Approximate values from a learned model for materials that may not exist (not simulated directly).

Si2O(BO3)2 [I212121, #24]
functional: ML-r²SCAN
electron effective mass: 0.66 electron masses